Approximate values: calculated results with some random noise added.

Density functional theory with approximate r2SCAN+rVV10 with HSE06 band edges puts the conduction band discontinuity ΔEc (positive if higher in AgScO2) for a rhombohedral AgScO2(01-12)/4H silicon carbide (10-10) heterostructure at about -1.1 eV.
With exchange and correlation described by approximate HSE06, the metastable (+2/+1) defect level below the bottom of the conduction band for the oxygen vacancy in O1 Zn1 is about 0.79 eV.
In the approximate r2SCAN description of Li as an interstitial at the interface of Si0.75Ge0.25 on Si(110) (1.19×10¹⁴ per cm²) (remark: the alloy is an ordered stand-in), the segregation energy relative to bulk silicon is -0.07 eV.
For the oxygen self-interstitial neighboring the oxygen self-interstitial in bixbyite In2O3, we find the approximate PBE0 pair binding energy for O(i)[0] + O(i)[+1] ⇌ (O(i)–O(i))[+1] (positive if bound) to be 0.21 eV.
The solute–vacancy pair binding energy (negative = repulsive) obtained with approximate r2SCAN for diffusion of the Al(Ir)-V(Ir) complex in Ir is about -0.08 eV.
Approximate PBE0 | Al on B's site next to N on B's site in h-BN (P63/mmc) | (+1/0) defect level above the top of the valence band | 2.06 eV
Property: ΔE_seg (deepest site); system: In in Co at 800 K; approximate r2SCAN value: about -1.5 eV.
For 1L-SrFI/1L-hafnium disulfide (remark: this method failed a lab check: barrier for holes), the valence band discontinuity ΔEv (positive if higher in HfS2) at the approximate r2SCAN+rVV10 with HSE06 band edges level of theory is about 0.65 eV.
If approximate r2SCAN is used for zirconium-site germanium neighboring oxygen-site nitrogen in monoclinic ZrO2 (#14), the resulting lowest obtained energy ΔE_min at 4.63 Å defect spacing and charge -1, measured from the closest-pair configuration is about 0.40 eV.
Based on approximate HSE06 with spin–orbit coupling, the valence band discontinuity ΔEv (positive if higher in In0.5625Al0.3125Ga0.125P) for the In0.5625Al0.3125Ga0.125P/gallium arsenide heterojunction on a (110) GaAs substrate is estimated at about -0.8 eV.
For the InAs/GaSb(001) heterojunction with an interfacial Ge_Ga defect (1.33×10¹⁴ atoms/cm²), the approximate HSE06 dopant energy at the interface relative to that in bulk GaSb is -0.02 eV.
The predicted conduction band discontinuity ΔEc (positive if higher in BiOCl) for 1L-bismuth oxychloride/1L-cadmium iodide, using approximate r2SCAN+rVV10 with HSE06 band edges, is -0.90 eV.
The approximate r2SCAN result for the upper limit on E_mig for 3D diffusion of beryllium interstitial migration in tetragonal SnO (q = +2) is about 2.10 eV.
For the energy at the Si site in the sixth atomic layer of Si0.75Ge0.25 relative to the main interface site of substitutional Tl on Ge or Si sites at the Si/Si0.75Ge0.25(001) heterointerface (1.66×10¹⁴ atoms/cm²) (remark: the alloy is an ordered stand-in), approximate r2SCAN yields about -0.04 eV.
What does approximate HSE06 give for the (+2/0) defect level below the bottom of the conduction band of oxygen-site fluorine neighboring interstitial nitrogen in baddeleyite-type HfO2 (remark: F_O–N_i can rearrange into a lower defect)? about 3.44 eV.
At the approximate r2SCAN level, the 3D migration energy barrier Em for sodium interstitial migration in tetragonal ZrO2 (q = +1) (remark: With this defect the whole of the smaller supercell can distort from the tetragonal structure, and fall in r2SCAN by 0.2 eV; The lowest form's or the saddle's largest moves, in the smaller cell and then in HSE06, add up to over 0.8 Å, so HSE06's value is less sure) is 3.16 eV.
